Values estimated by a neural network for real and hypothetical materials

[an ML model of the study of adsorption in HSE06+D4 (starting from r2SCAN's structures)] tetragonal Ni2Al3Si (#129), (001) facet: energy of adsorption of OH from the D4-corrected HSE06 hybrid functional = -1.14 eV
[ML-r²SCAN] monoclinic Zn2Ni5 (#15), (201) facet: hydrogen adsorption energy calculated with the r²SCAN functional = -0.72 eV
[ML-r²SCAN] orthorhombic AgPS (#62), (100) facet: hydrogen adsorption energy calculated with the r²SCAN functional = 0.78 eV
[an ML model of the study of adsorption in HSE06+D4 (starting from r2SCAN's structures)] monoclinic Hf2CoSb (#11), (100) facet: hydrogen adsorption energy E_ads at the HSE06-D4 level = -1.09 eV
[an ML model of the study of adsorption in HSE06+D4 (starting from r2SCAN's structures)] tetragonal Zr3P2N4 (#140), (001) facet: energy of adsorption of COOH from the D4-corrected HSE06 hybrid functional = -1.10 eV
[an ML model of the study of adsorption in HSE06 (starting from r2SCAN's structures)] monoclinic Pd4Pt5 (#12), (11-3) facet: S adsorption energy (HSE06) = -1.78 eV
[ML-r²SCAN] tetragonal Fe3Au4Ge (#123), (112) facet: r2SCAN Ead(CO) = -1.20 eV
[ML-r²SCAN] triclinic LiAg5Cu4 (#2), (1-11) facet: hydrogen adsorption energy calculated with the r²SCAN functional = -0.20 eV
[an ML model of the study of adsorption in HSE06 (starting from r2SCAN's structures)] rhombohedral Sn2PoTe4As6Se2 (#166), (01-12) facet: H adsorption energy (HSE06) = 0.17 eV
[ML-RPBE] Ta5SiC4 (P63/mmc), (0001) surface: ΔE_O (RPBE) = -1.83 eV
[ML-RPBE] Ag2Zn2O5 (P1), (010) surface: ΔE_H (RPBE) = -1.92 eV
[ML-RPBE] Sn2SbIr2Rh2 (Cm), (010) surface: ΔE_C (RPBE) = 2.54 eV
[ML-r²SCAN] orthorhombic Y3Cu4Si4 (#71), (001) facet: r2SCAN Ead(CH3) = -0.09 eV
[an ML model of the study of adsorption in HSE06+D4 (starting from r2SCAN+rVV10's structures)] hexagonal Ti3In2Bi3 (#193), (10-10) facet: energy of adsorption of CH3 from the D4-corrected HSE06 hybrid functional = 0.13 eV
[ML-RPBE] monoclinic BaMg2GeI2 (#12), (001) facet: CO adsorption energy using the revised PBE functional of Hammer, Hansen and Nørskov = -0.15 eV
[ML-RPBE] monoclinic Sc6P2Te3Se (#12), (111) facet: ΔE_N (RPBE) = -0.43 eV
[ML-RPBE] trigonal Ir2Cu (#164), (10-12) facet: ΔE_C (RPBE) = 1.59 eV
[an ML model of the study of adsorption in HSE06 (starting from r2SCAN's structures)] zincblende manganese(II) oxide, (110) facet: H adsorption energy (HSE06) = 0.35 eV
[ML-r²SCAN] trigonal YCu3P2 (#164), (0001) facet: oxygen adsorption energy calculated with the r²SCAN functional = 0.94 eV
[ML-RPBE] Cr2GaSi (Pnma), (010) surface: CH3 adsorption energy using the revised PBE functional of Hammer, Hansen and Nørskov = 0.54 eV
[an ML model of the study of adsorption in HSE06+D4 (starting from r2SCAN's structures)] InN (P63/mmc), (10-10) surface: chlorine adsorption energy E_ads at the HSE06-D4 level = -0.67 eV
[ML-r²SCAN] CrCuAl (P4/nmm), (001) surface: r2SCAN Ead(NH3) = -0.82 eV
[ML-r²SCAN] cubic BaSrAgSn (#216), (110) facet: hydrogen adsorption energy calculated with the r²SCAN functional = -0.42 eV
[an ML model of the study of adsorption in HSE06+D4 (starting from r2SCAN's structures)] tetragonal Mn2Hf (#139), (001) facet: energy of adsorption of CH3 from the D4-corrected HSE06 hybrid functional = -0.08 eV